{"formula": "Ca2CdGe3P4N2", "sg": "P-1", "case": "(001) surface", "xc": "ML-RPBE", "RPBE adsorption energy of CO [eV]": -0.3}
{"formula": "YGa2Ge2", "sg": "No. 164", "case": "(10-12) surface", "xc": "an ML model of the study of adsorption in HSE06+D4 (starting from r2SCAN's structures)", "HSE06-D4 Ead of H [eV]": -0.3}
{"formula": "Ni2Zn11", "sg": "I-43m", "case": "(110) surface", "xc": "ML-RPBE", "RPBE adsorption energy of H [eV]": -0.1}
{"formula": "Fe2MnSi", "sg": "No. 131", "case": "(112) surface", "xc": "ML-RPBE", "RPBE adsorption energy of N [eV]": -0.7}
{"formula": "Hf3TiC4", "sg": "No. 166", "case": "(01-18) surface", "xc": "ML-RPBE", "RPBE adsorption energy of C [eV]": 2.0}
{"formula": "Fe2Ir3", "sg": "No. 139", "case": "(110) surface", "xc": "ML-BEEF-vdW, on RPBE's structures", "O adsorption energy (BEEF-vdW) [eV]": 0.0}
{"formula": "InRhSn4", "sg": "No. 10", "case": "(100) surface", "xc": "ML-r²SCAN", "E_ads of CO (r2SCAN) [eV]": -0.4}
{"formula": "V2Ru", "sg": "No. 136", "case": "(210) surface", "xc": "an ML model of the study of adsorption in HSE06 (starting from r2SCAN's structures)", "Ead of H using HSE06 [eV]": -1.1}
{"formula": "Y4ZrN5", "sg": "C2/m", "case": "(31-2) surface", "xc": "ML-RPBE", "RPBE adsorption energy of O [eV]": -0.5}
{"formula": "K2LiBSeS2", "sg": "No. 164", "case": "(0001) surface", "xc": "an ML model of the study of adsorption in HSE06 (starting from r2SCAN's structures)", "Ead of H using HSE06 [eV]": 1.2}
{"formula": "Ca2Bi2O5", "sg": "P21/m", "case": "(100) surface", "xc": "an ML model of the study of adsorption in HSE06 (starting from r2SCAN's structures)", "Ead of H using HSE06 [eV]": 0.6}
{"formula": "CsNiPd14BS2", "sg": "No. 1", "case": "(001) surface", "xc": "ML-RPBE", "RPBE adsorption energy of CO [eV]": -0.7}
{"formula": "Zr6P2O", "sg": "No. 12", "case": "(310) surface", "xc": "an ML model of the study of adsorption in HSE06 (starting from r2SCAN+rVV10's structures)", "adsorption energy E_ads of CO calculated with the HSE06 hybrid functional [eV]": -3.6}
{"formula": "BaIn3Sn", "sg": "Cmcm", "case": "(012) surface", "xc": "ML-r²SCAN", "E_ads of CH3 (r2SCAN) [eV]": 0.6}
{"formula": "ZnZrO3", "sg": "No. 148", "case": "(10-14) surface", "xc": "ML-r²SCAN", "ΔE_H* (r2SCAN) [eV]": 0.8}
{"formula": "HfNi6Pb", "sg": "No. 123", "case": "(103) surface", "xc": "ML-RPBE", "RPBE adsorption energy of H [eV]": -0.7}
{"formula": "Sc3Ga3W9C8", "sg": "No. 194", "case": "(11-20) surface", "xc": "ML-r²SCAN", "ΔE_H* (r2SCAN) [eV]": -1.0}
{"formula": "LaMg6Si2", "sg": "P4/mmm", "case": "(110) surface", "xc": "ML-RPBE", "RPBE adsorption energy of H [eV]": -0.3}
{"formula": "Nb3InC", "sg": "No. 221", "case": "(100) surface", "xc": "ML-RPBE", "RPBE adsorption energy of N [eV]": -2.4}
{"formula": "SmNiGe3", "sg": "Cmmm", "case": "(100) surface", "xc": "an ML model of the study of adsorption in HSE06+D4 (starting from r2SCAN's structures)", "HSE06-D4 Ead of H [eV]": -0.6}
{"formula": "Zr3NbN", "sg": "No. 221", "case": "(100) surface", "xc": "an ML model of the study of adsorption in HSE06 (starting from r2SCAN's structures)", "Ead of H using HSE06 [eV]": -1.1}
{"formula": "Pb7Bi3O2", "sg": "P-43m", "case": "(100) surface", "xc": "ML-r²SCAN", "ΔE_O* (r2SCAN) [eV]": 0.9}
{"formula": "ScCo2Si2", "sg": "I4/mmm", "case": "(001) surface", "xc": "ML-r²SCAN", "ΔE_H* (r2SCAN) [eV]": -0.4}
{"formula": "V3Ni2Ir3W4", "sg": "I-4m2", "case": "(112) surface", "xc": "an ML model of the study of adsorption in HSE06 (starting from r2SCAN's structures)", "adsorption energy E_ads of CH3 calculated with the HSE06 hybrid functional [eV]": -0.3}
{"formula": "Sr2InCuRh2", "sg": "No. 166", "case": "(11-20) surface", "xc": "ML-RPBE", "RPBE adsorption energy of N [eV]": -0.1}
{"formula": "Ag2Ir2Ru2Au2O13", "sg": "No. 99", "case": "(210) surface", "xc": "ML-RPBE", "RPBE adsorption energy of N [eV]": 0.8}
{"formula": "SrNb2O4", "sg": "No. 14", "case": "(001) surface", "xc": "an ML model of the study of adsorption in HSE06+D4 (starting from r2SCAN's structures)", "E_ads of H2O (HSE06+D4) [eV]": -1.1}
{"formula": "BaNi4As12", "sg": "No. 204", "case": "(211) surface", "xc": "ML-RPBE", "RPBE adsorption energy of OH [eV]": -0.1}
{"formula": "ErLiSe2", "sg": "No. 113", "case": "(110) surface", "xc": "ML-RPBE", "RPBE adsorption energy of C [eV]": 4.7}
{"formula": "CaMoO4", "sg": "No. 60", "case": "(111) surface", "xc": "ML-r²SCAN", "E_ads of OOH (r2SCAN) [eV]": 4.5}
{"formula": "VC7S2", "sg": "P3", "case": "(11-20) surface", "xc": "an ML model of the study of adsorption in HSE06+D4 (starting from r2SCAN+rVV10's structures)", "HSE06-D4 Ead of Cl [eV]": -2.0}
{"formula": "ZrTa2C2", "sg": "No. 160", "case": "(11-20) surface", "xc": "an ML model of the study of adsorption in HSE06 (starting from r2SCAN's structures)", "adsorption energy E_ads of OH calculated with the HSE06 hybrid functional [eV]": -2.4}